Surrogate-model predictions

| crystal | space group | case | method | result |
|---|---|---|---|---|
| m-HfO2 | - | Al–Fe complex (Al_Hf–Fe_Hf) | ML-estimated HSE | Eb for (Al_Hf-Fe_Hf)[3-] formed from Al_Hf[-] + Fe_Hf[2-] (energy cost of separating the pair) -0.18 eV |
| hexagonal La2O3 | P-3m1 | vacancy of O next to interstitial Cl | ML-estimated HSE | Eb for (Vac_O-Cl_i)[0] formed from Vac_O[+] + Cl_i[-] (energy cost of separating the pair) 0.88 eV |
| wurtzite AlN | #186 | Nb–Y complex (Nb_Al–Y_Al) | surrogate HSE | Eb for (Nb_Al-Y_Al)[0] formed from Nb_Al[0] + Y_Al[0] (energy cost of separating the pair) 0.29 eV |
| wurtzite GaN | - | Sc–Ti complex (Sc_Ga–Ti_Ga) | estimated HSE | Eb for (Sc_Ga-Ti_Ga)[+] formed from Sc_Ga[0] + Ti_Ga[+] (energy cost of separating the pair) 0.13 eV |